Estimates for ideal, clean interfaces

We ran surrogate r2SCAN+rVV10 on Ru(0001) on a CaMoO<sub>4</sub>(001) (scheelite structure) substrate (remark: this method failed a lab check: a work of adhesion's change between two substrates) and found that its reversible work per unit area to separate the interface into two free surfaces is 1.07 J/m^2.